Predictions of a model fitted to DFT for known or invented materials:

Compound & Symmetry & System & Theory & Result \\
\hline
intermetallic Y$_3$Ce$_2$Ni$_3$ & P6$_3$/mcm, no. 193 & (11$\bar{2}$0) facet & ML-r2SCAN meta-GGA & adsorption energy of NH3 by r2SCAN -0.95 eV \\
NiBBi & Pc & (010) surface & an ML model of the study of adsorption in HSE06 (starting from r2SCAN's structures) & adsorption energy of S by HSE06 -0.13 eV \\
intermetallic Cr$_4$Pt$_7$ & P$\bar{1}$, no. 2 & (112) facet & ML-RPBE & adsorption energy of O by RPBE -0.48 eV \\
lanthanum titanium nitride LaTiN$_2$ & R$\bar{3}$m, no. 166 & (0001) facet & an ML model of the study of adsorption in HSE06 (starting from r2SCAN's structures) & adsorption energy of H by HSE06 -0.86 eV \\